{"compound": "KMnF3", "space_group": "Pm-3m, #221", "system": "at T = 300 K", "method": "ML-r²SCAN+U", "isotopically pure lattice thermal conductivity [W/(m K)]": 2.08}
{"compound": "Cs4ZnMg3F12", "space_group": "R-3m, #166", "system": "at T = 300 K", "method": "ML-r2SCAN", "isotopically pure lattice thermal conductivity [W/(m K)]": 1.79}
{"compound": "LaPuN2I", "space_group": "P21/m", "method": "ML-r2SCAN", "mean lattice thermal conductivity with one isotope of each element at 300 K by the Boltzmann equation in r2SCAN [W/(m K)]": 3.6}
{"compound": "SrCaMgSc2Si2O10", "space_group": "Cm, #8", "system": "at T = 300 K", "method": "ML-r2SCAN", "isotopically pure lattice thermal conductivity [W/(m K)]": 2.58}
{"compound": "TbSeBr", "space_group": "Pmmn, #59", "method": "ML-r²SCAN+rVV10", "mean lattice thermal conductivity with one isotope of each element at 300 K by the Boltzmann equation in r2SCAN [W/(m K)]": 3.20}
{"compound": "NaYCoCrO6", "space_group": "P2_1, #4", "system": "at T = 300 K", "method": "ML-r²SCAN+U", "isotopically pure lattice thermal conductivity [W/(m K)]": 4.8}
{"compound": "GdAuTe2", "space_group": "Pnma, #62", "system": "at T = 300 K", "method": "ML-r2SCAN", "isotopically pure lattice thermal conductivity [W/(m K)]": 0.52}
{"compound": "Sr2Ge", "space_group": "P2/m", "system": "temperature: 300", "method": "ML-r2SCAN", "mean lattice thermal conductivity with one isotope of each element at 300 K by the Boltzmann equation in r2SCAN [W/(m K)]": 1.17}
{"compound": "ZnGe2SrP4", "space_group": "I-4, #82", "system": "temperature: 300", "method": "ML-r2SCAN", "mean lattice thermal conductivity with one isotope of each element at 300 K by the Boltzmann equation in r2SCAN [W/(m K)]": 2.21}
{"compound": "CsNaTlSb", "space_group": "R3m, #160", "method": "ML-r²SCAN+rVV10", "mean lattice thermal conductivity with one isotope of each element at 300 K by the Boltzmann equation in r2SCAN [W/(m K)]": 0.66}
{"compound": "La2Ag2O2TeSe", "space_group": "P4mm", "system": "at 300 K", "method": "ML-r2SCAN", "isotopically pure lattice thermal conductivity [W/(m K)]": 1.47}
{"compound": "Cs4CrS4", "space_group": "P4_2/nmc, #137", "method": "ML-r²SCAN+rVV10", "mean lattice thermal conductivity with one isotope of each element at 300 K by the Boltzmann equation in r2SCAN [W/(m K)]": 0.51}